Surrogate-model predictions for real and hypothetical materials

| formula | functional | remark | predicted Tauc gap [eV] |
|---|---|---|---|
| amorphous Ge29Sb7Se64 | ML-r2SCAN with HSE06's shift | a learned potential made the glass; this method failed a lab check | 1.54 |
| amorphous Si32B29Zr25Al14 oxide | ML-r2SCAN with HSE06's shift | a learned potential made the glass; this method failed a lab check | 5.75 |
| nickel-titanium-germanium-antimony amorphous alloy (33 at.% Ni, 30 at.% Ti, 30 at.% Ge and 7 at.% Sb) | ML-r2SCAN with HSE06's shift | a learned potential made the glass; this method failed a lab check | 2.63 |
| a-Hf-Zr-Sr-O (cation ratio Hf:Zr:Sr = 58:26:16) | ML-r2SCAN with HSE06's shift | a learned potential made the glass; this method failed a lab check | 5.38 |
| a-Hf22.4Zr11Al5.9O30.3N30.3 | ML-r2SCAN with HSE06's shift | a learned potential made the glass; this method failed a lab check | 3.21 |
| a-Al-Sr-Si-O (cation ratio Al:Sr:Si = 47:35:18) | ML-r2SCAN with HSE06's shift | a learned potential made the glass; this method failed a lab check | 5.53 |
| a-(Si0.95Hf0.05)O2 | ML-r2SCAN with HSE06's shift | a learned potential made the glass; this method failed a lab check | 7.09 |
| a-Al14.1Hf12.2Si10.7O54.8N8.2 | ML-r2SCAN with HSE06's shift | a learned potential made the glass; this method failed a lab check | 4.93 |
| a-Zr-Ti-La-O (cation ratio Zr:Ti:La = 62:33:5) | ML-r2SCAN with HSE06's shift | a learned potential made the glass; this method failed a lab check | 4.37 |
| amorphous hafnium-calcium-selenium (53 at.% Hf, 33 at.% Ca and 14 at.% Se) | ML-r2SCAN with HSE06's shift | a learned potential made the glass; this method failed a lab check | 2.38 |
| amorphous Fe66Al34 oxide | ML-r2SCAN with HSE06's shift | a learned potential made the glass; this method failed a lab check | 3.95 |
| amorphous germanium-antimony-tellurium (11 at.% Ge, 5 at.% Sb and 84 at.% Te) | ML-r2SCAN with HSE06's shift | a learned potential made the glass; this method failed a lab check | 0.53 |